monoclinic BiSe2(10-1) with an orthorhombic TiGe2(111) overlayer / ML-r2SCAN+rVV10 with HSE06 band edges (remark: this method failed a lab check) / n-type Schottky barrier height: 0.36 eV
LaI2F in P1 / ML-r2SCAN+rVV10 / shear modulus of elasticity: 11.2 GPa
P-3m1 Ag2F(01-11) on P21/c TlAsS2(001) / ML-r2SCAN+rVV10 with HSE06 band edges (remark: this method failed a lab check) / n-type Schottky barrier height: 0.78 eV
Tl2MoO6 in P21/c / ML-r2SCAN / estimated Eg: 1.40 eV
Ba2SrNi2O5 in P1 / ML-r2SCAN+U / estimated Eg: 1.72 eV
film of cubic SrMg(100) on orthorhombic BaTiO3(010) / ML-r2SCAN+rVV10 (remark: this method failed a lab check) / ideal work of separation (W_sep): 1.74 J/m²
glassy Fe84B8Sn8 / ML-r2SCAN (remark: a learned potential made the glass) / E_form: 0.13 eV atom⁻¹
Y11In3Mo3N20(10-11) surface in P-6c2, from the bulk band edges / ML-HSE06 / VBM depth below vacuum: 4.51 eV